Surrogate-model predictions for possibly hypothetical materials (not calculations).

1. CaLuO(BO3) in Pnma, at 300 K: ML-r²SCAN isotopically pure κph 4.3 W m-1 K-1
2. Ba₇V₂Au₂O₁₅ in C2/m, at 300 K: ML-r²SCAN isotopically pure κph 1.17 W m-1 K-1
3. PbRaSc₂O₆ in R3̄, at 300 K: ML-r²SCAN isotopically pure κph 3.8 W m-1 K-1
4. CsLaSiHgS₅ in Pc, at 300 K: ML-r2SCAN+rVV10 isotopically pure κph 0.52 W m-1 K-1
5. Hf2In2AsPSe6O6 in Cm: ML-r2SCAN+rVV10 r2SCAN-BTE orientationally averaged lattice thermal conductivity at 300 K in the isotopically pure limit 1.47 W m-1 K-1
6. CaAlTaO₅ in P2₁/c, temperature: 300: ML-r²SCAN r2SCAN-BTE orientationally averaged lattice thermal conductivity at 300 K in the isotopically pure limit 3.4 W m-1 K-1
7. Ca₃SeS₂ in P4₂/mmc, temperature: 300: ML-r²SCAN r2SCAN-BTE orientationally averaged lattice thermal conductivity at 300 K in the isotopically pure limit 12.3 W m-1 K-1
8. BC₂P in Pna2₁, temperature: 300: ML-r2SCAN+rVV10 r2SCAN-BTE orientationally averaged lattice thermal conductivity at 300 K in the isotopically pure limit 289 W m-1 K-1
9. Mn2Ag2GeBi6Te14 in Pa-3, temperature: 300: ML-r2SCAN+rVV10 r2SCAN-BTE orientationally averaged lattice thermal conductivity at 300 K in the isotopically pure limit 0.41 W m-1 K-1
10. Ba₃HfAlInO₈ in P1, temperature: 300: ML-r²SCAN r2SCAN-BTE orientationally averaged lattice thermal conductivity at 300 K in the isotopically pure limit 2.69 W m-1 K-1
11. Ta4V2Zn3O18 in P42/nmc, at 300 K: ML-r²SCAN isotopically pure κph 3.21 W m-1 K-1
12. Tl₅US₅ in C2/m, at 300 K: ML-r2SCAN+rVV10 isotopically pure κph 0.71 W m-1 K-1
13. Sr3TeSe2 in Cmc21, temperature: 300: ML-r2SCAN+rVV10 r2SCAN-BTE orientationally averaged lattice thermal conductivity at 300 K in the isotopically pure limit 2.56 W m-1 K-1
14. BaCuFeO₃ in P2₁/m, at 300 K: ML-r2SCAN+U isotopically pure κph 3.3 W m-1 K-1
15. BaSeO4 in P21/c, at 300 K: ML-r²SCAN isotopically pure κph 1.22 W m-1 K-1
16. YCrO3 in P43212, at 300 K: ML-r2SCAN+U isotopically pure κph 7.5 W m-1 K-1
17. CsLaCdTe3 in Cmcm: ML-r2SCAN+rVV10 r2SCAN-BTE orientationally averaged lattice thermal conductivity at 300 K in the isotopically pure limit 0.86 W m-1 K-1
18. AgLaW2O8 in C2/c, at 300 K: ML-r²SCAN isotopically pure κph 1.90 W m-1 K-1
19. Mg4Cd2SeS5 in P3m1, at 300 K: ML-r²SCAN isotopically pure κph 9.8 W m-1 K-1
20. Sc₃TaO₇ in R3m, at 300 K: ML-r²SCAN isotopically pure κph 3.4 W m-1 K-1
21. MgNiO₂ in I4₁/amd: ML-r²SCAN r2SCAN-BTE orientationally averaged lattice thermal conductivity at 300 K in the isotopically pure limit 38 W m-1 K-1
22. Si2Sn2Hg4Te11 in P21, at 300 K: ML-r2SCAN+rVV10 isotopically pure κph 0.34 W m-1 K-1
23. Zr₃Sn₇O₂₀ in Cmmm, at 300 K: ML-r²SCAN isotopically pure κph 24.1 W m-1 K-1
24. TlCu₂O₂ in Pbcm, temperature: 300: ML-r²SCAN r2SCAN-BTE orientationally averaged lattice thermal conductivity at 300 K in the isotopically pure limit 1.54 W m-1 K-1
25. MgSnP₂ in Pna2₁, at 300 K: ML-r²SCAN isotopically pure κph 18.2 W m-1 K-1
26. half-Heusler TbPtSb, at 300 K: ML-r²SCAN isotopically pure κph 4.9 W m-1 K-1
27. CdZn₂Se₃ in Cc, at 300 K: ML-r²SCAN isotopically pure κph 6.3 W m-1 K-1
28. YTaIr₂Sb₂ in I4̄2d, temperature: 300: ML-r²SCAN r2SCAN-BTE orientationally averaged lattice thermal conductivity at 300 K in the isotopically pure limit 8.1 W m-1 K-1
29. AlGa₃Se₆S in Pnma: ML-r2SCAN+rVV10 r2SCAN-BTE orientationally averaged lattice thermal conductivity at 300 K in the isotopically pure limit 3.4 W m-1 K-1
30. YBiO2F2 in P-4m2: ML-r²SCAN r2SCAN-BTE orientationally averaged lattice thermal conductivity at 300 K in the isotopically pure limit 3.9 W m-1 K-1
31. Zn₂Si₂As₃P in C2: ML-r²SCAN r2SCAN-BTE orientationally averaged lattice thermal conductivity at 300 K in the isotopically pure limit 21.6 W m-1 K-1
32. Ca₃SnO₄ in P2₁/m, at 300 K: ML-r²SCAN isotopically pure κph 4.9 W m-1 K-1